## triclinic HfZrO4 (001) [baddeleyite (001)] on a trigonal SrZn2P2 (0001) substrate
ML-r²SCAN+rVV10 with HSE06 band edges results
valence band lineup (HfZrO4 measured from SrZn2P2): -3.52 eV

## BiMg (111) (space group P4/mmm, #123)
ML-r²SCAN+rVV10 results
γ_surf: 0.44 J/m^2